Estimates, from a fitted model

# ML-estimated bulk modulus [GPa]; ML-estimated ΔH_f [eV/atom]; ML-estimated Debye θ [kelvins]
Al$_6$N$_5$: 205 -1.51 921
NbCuSb$_2$: 100 -0.24 288
Er2BaGa2O7: 140 -3.16 430
Ce$_{0.93}$La$_{0.07}$S$_{1.95}$: 78 -2.16 311
YCu$_{9.9}$Ga$_{2.1}$: 123 -0.19 332
Ge2H: 26.3 0.09 268
Yb$_3$TaFe$_8$: 119 -0.11 301
Ta$_2$CSe: 99 -0.76 271
SnIn0.6Mo5.4S8: 74 -0.69 265
Ba2SrCaSb2O: 41.3 -1.76 217
Rb$_{0.1425}$K$_{0.8075}$Ba$_2$Se$_2$: 28.4 -1.91 175
ClO$_4$Br$_3$F$_{10}$: 11.3 -0.86 166
Fe$_{2.55}$Mg$_{0.08}$Al$_{0.23}$O$_4$: 195 -1.87 570
cubic Ir$_{0.91}$Se$_{1.06}$O$_{0.94}$ (space group Pa$\bar{3}$, #205): 179 -0.60 291
Rb$_2$IrO$_3$: 46.8 -1.33 217
Ta$_{0.92}$W$_{0.08}$: 206 -0.02 266
YPSe4: 34.3 -0.99 204
cubic BaI (space group Fm$\bar{3}$m, #225): 22.7 -1.76 130
NbSN: 154 -1.06 454
Sc$_2$Si$_2$S$_7$: 46.8 -1.43 342
monoclinic SbF$_5$ (space group C2/m, #12): 14.7 -2.27 230
Pr$_{0.1}$Dy$_{0.9}$: 39.9 -0.06 169
monoclinic Na$_{0.61}$Ca$_{0.39}$Mg$_{0.46}$Ti$_{0.54}$Si$_2$O$_6$ (space group C2/c, #15): 109 -3.12 639
TlNi$_2$Mo$_3$: 197 0.08 292